Surrogate-model predictions

formula; method; remark; result
cubic Cu₃Au (110) on top of hexagonal MoSe₂ (0001); ML-predicted r²SCAN+rVV10; this method failed a lab check: work of separation; work of separation per unit area 1.1 J m-2
cubic Na (110) on top of cubic YB₆ (110); ML-predicted r²SCAN+rVV10; -; work of separation per unit area 1.6 J m-2
R-3m Sb(0001) on R-3m Ca2PI(0001); ML-predicted r²SCAN+rVV10; this method failed a lab check: work of separation; work of separation per unit area 0.2 J m-2
Be(0001) on TaSi2(10−11) (C40 structure); ML-predicted r²SCAN+rVV10; this method has passed no lab check, and failed one on pairs that react; interface separation energy 3.1 J m-2